Predictions of a model fitted to DFT (not simulated directly)

Calculations on Mg12In3Cu8Si3 [Cmm2, orthorhombic] with ML-r2SCAN yield a predicted energy gap of 0.0 eV.
Calculations on BaIrF6·2H2O [P21/c, monoclinic] with ML-HSE06 yield a predicted energy gap of 2.2 eV.
Calculations on Cr at the Ga position (CrGa) in InGaS3 [Cmc21, orthorhombic] with ML-HSE06 (remark: further charges may be stable) yield an E(+/0) - E_VBM of 0.4 eV.
Calculations on crystalline Mo3Ni on HfO2 with ML-r2SCAN (remark: a learned potential made the glass) yield a W_sep (unrelaxed) of 2.6 J/m².
With ML-r²SCAN with HSE06 band edges, we obtain for a film of Ta2Co on Si(110) (remark: this method failed a lab check) an electron injection barrier of 0.5 eV.
With ML-r2SCAN, we obtain for WPtBe4 [Cmme, orthorhombic] a bulk resistivity at room temperature of 16 micro-ohm cm.
Calculations on dilute-limit Mg incorporation in Ca [P6/mmm, hexagonal] with ML-r2SCAN yield a solution energy relative to the elemental solute of 0.1 eV.
Calculations on non-crystalline Ca–Ti–Hf (59 at.% Ca, 21 at.% Ti and 20 at.% Hf) with ML-r2SCAN (remark: a learned potential made the glass; the modulus is about 15% above a fully relaxed glass's) yield a Young modulus of 25 GPa.
With ML-r²SCAN+rVV10, we obtain for YZn(100) (Pm-3m) on a Bi2O2Te(101) (I4/mmm) substrate (remark: this method failed a lab check) an interface separation energy of 2.8 J/m².
With ML-r2SCAN, we obtain for NaPbNdIrO6 [P21, monoclinic] (temperature: 300 K) a lattice thermal conductivity κ_l in the absence of isotopic disorder of 2.0 W m-1 K-1.
With ML-r²SCAN+U, we obtain for Sr3CoTi2O9 [P-3m1, trigonal] a hole effective mass of 2.1 m_0.
With ML-r2SCAN, we obtain for Sr2MnNbO6 [P1, triclinic] a shear modulus of 75 GPa.
Calculations on Cs3K8SiSb5 [Cm, monoclinic] with ML-r²SCAN and r²SCAN+rVV10 yield a high-frequency relative permittivity of 5.9.
Calculations on La4BiPTe2 [P2/m] with ML-r2SCAN yield a predicted energy gap of 0.0 eV.
With ML-r2SCAN, we obtain for the (10-10) surface of Zr2Zn2CuTc4Ir [P3] a surface energy σ of 2.2 J/m².
With ML-HSE06 + SOC, we obtain for Al0.375Ga0.625Sb/In0.25Al0.4375Ga0.3125Sb (substrate: InAs(001)) (remark: this method failed a lab check) a valence band step from the second layer to the first layer of -0.1 eV.